Estimates, from a fitted model

Columns: ML-estimated lattice constant c [nm]; ML-estimated temperature of fusion [K]
R-3c Ru2NaAs3O12 1.568, 1129
R-3 Li3Ca0.53Sr0.47MnN3 1.086, 1339
P63mc Mo3ZnNiO8 1.091, 1538
R3c CaC2I2N2 1.282, 673
P-62m PtSc6O2 0.3931, 1949
I4/mmm FeNd2Si4Ge2 1.067, 1443
R3c Cu6Sc2Se3O12 1.185, 1173
P4/nmm PrIS 1.002, 1529